Read every value below as a machine-learned estimate of what the stated method would give, not as a calculation or measurement. Some random noise has been added.

Checked the surrogate r2SCAN interfacial work of separation (both surfaces relaxed, impurity retained by the one that binds it more strongly) for B-ended aluminium diboride-type TiB2(0001) coated with Os(0001), with 5.4e14 atoms/cm² of F at the boundary (remark: not checked against measurements) and got 0.44 J/m².
According to surrogate r2SCAN+rVV10, the relaxed work of adhesion for the Sn(100)/ZrN(110) (rock salt structure) junction incorporating C at 9.6 atoms per nm² (remark: this method has passed no lab check, and failed one on pairs that react) equals 1.46 J/m2.
With exchange and correlation described by surrogate r2SCAN, the relaxed work of separation for the interface between NiAl(110) and TaN(110) (rock salt structure) containing N at 2.4 atoms per nm² (remark: not checked against measurements) is 2.0 J/m2.
In the case of Sn(100) bonded to Fe2P-type Pd2Si(11-21) with B at 7.5 atoms per nm² in between (remark: this method has passed no lab check, and failed one on pairs that react), the relaxed work of separation from surrogate r2SCAN+rVV10 is 1.3 J/m2.
Result for an overlayer of Na(110) on Ti-ended Mn5Si3-type Ti5Si3(10-11) with 1.10 ML of Al at the buried interface (remark: not checked against measurements), surrogate r2SCAN level, work of separation (relaxed separated slabs minus the joined interface, per unit area, with the impurity on its preferred side): about 1.01 J/m².
With surrogate r2SCAN, the work of separation (relaxed, with the impurity staying on whichever surface gives the lower energy) for In(101) on rock salt-type VN(001) with 5.2 atoms of F per square nanometre trapped beneath the film (remark: not checked against measurements) is 0.53 J/m2.
[surrogate r2SCAN] The work of separation (relaxed, with the impurity staying on whichever surface gives the lower energy) for an overlayer of Sn(100) on B-ended aluminium diboride-type ScB2(11-21) with O at 1/4 monolayer coverage at the buried interface (remark: not checked against measurements) is 1.61 J/m².
For the Cr(110)/bixbyite-type Y2O3(110) junction incorporating Cr at a dose of 7.6e14 cm^-2 (remark: this method failed a lab check: a work of adhesion's change between two substrates), surrogate r2SCAN+rVV10 gives the interfacial work of separation as about 2.0 J/m².
The short answer is that the surrogate r2SCAN film-substrate work of separation (including relaxation, with the impurity remaining on the surface where it is more stable) for V(110)/rock salt-type NaF(001) with 4.8 atoms/nm² of Si between film and substrate (remark: not checked against measurements) is about 0.4 J/m².
For a film of Ca(001) on ScB2(10-11) (aluminium diboride structure) with an amount of C equivalent to 1.88 ML at the interface (remark: not checked against measurements), surrogate r2SCAN gives the relaxed work of separation (impurity left on the energetically preferred surface) as 1.8 J/m2.
The surrogate r2SCAN+rVV10 number for the relaxed separation work of the interface between W(110) and orthorhombic perovskite-type LaScO3(100) containing Cl at a dose of 7.7e14 cm^-2 (remark: this method failed a lab check: a work of adhesion's change between two substrates) is 0.4 J/m².
The table lists the surrogate r2SCAN work of separation (relaxed, with the impurity staying on whichever surface gives the lower energy) for La(001) on Hf-ended orthorhombic perovskite-type SrHfO3(101) with 4.5e14 atoms/cm² of C where the two meet (remark: not checked against measurements) as 0.9 J/m².
